ML-r2SCAN meta-GGA predicts that a-In2O3-ZnO-PbO (molar ratio 31.6:52.6:15.8) (remark: a learned potential made the glass) has an εs of 16.1.
ML-r2SCAN meta-GGA gives a-Y0.87Si0.13O1.3N0.18 (remark: a learned potential made the glass) an εs of 17.9.
ML-r2SCAN meta-GGA predicts that a-La2O3-TiO2-Al2O3 (molar ratio 37.7:46.2:16.2) (remark: a learned potential made the glass) has an εs of 20.9.
ML-r2SCAN meta-GGA predicts that amorphous B2O3-doped GeO2 (13.6 mol% B2O3) (remark: a learned potential made the glass) has an εs of 5.15.
ML-r2SCAN meta-GGA gives a-Al2O3-Y2O3-Sc2O3-Nb2O5 (molar ratio 29:28:26:17) (remark: a learned potential made the glass) an εs of 17.7.
ML-r2SCAN meta-GGA gives a-BaO-HfO2-ZrO2 (molar ratio 53:32:15) (remark: a learned potential made the glass) an εs of 16.0.
ML-r2SCAN meta-GGA predicts that a-SiO2-B2O3-Y2O3 (molar ratio 72.6:14.6:12.7) (remark: a learned potential made the glass) has an εs of 6.21.
ML-r2SCAN meta-GGA gives amorphous B47Lu31P22 oxide (remark: a learned potential made the glass) an εs of 6.83.
ML-r2SCAN meta-GGA predicts that a-Ge62Se21Te9Sb8 (remark: a learned potential made the glass) has an εs of 25.1.
ML-r2SCAN meta-GGA predicts that a-B0.29C0.54H0.17 (2.160 g/cm3) (remark: a learned potential made the glass) has an εs of 11.4.
ML-r2SCAN meta-GGA predicts that amorphous HfO2/Al2O3-doped Ga2O3 (16.5 mol% HfO2 and 3.7 mol% Al2O3) (remark: a learned potential made the glass) has an εs of 11.8.
ML-r2SCAN meta-GGA gives a-Si0.66Sr0.34O0.63N0.69 (remark: a learned potential made the glass) an εs of 10.0.
ML-r2SCAN meta-GGA gives amorphous As41Ge26Se33 (remark: a learned potential made the glass) an εs of 14.0.
ML-r2SCAN meta-GGA gives a-Zr58N16H15C11 (2.240 g/cm3) (remark: a learned potential made the glass) an εs of 17.0.
ML-r2SCAN meta-GGA predicts that amorphous Al41Mo30Zr23B6 oxide (remark: a learned potential made the glass) has an εs of 12.5.
ML-r2SCAN meta-GGA gives a-SiO2-B2O3-Y2O3 (molar ratio 63.9:19:17) (remark: a learned potential made the glass) an εs of 7.04.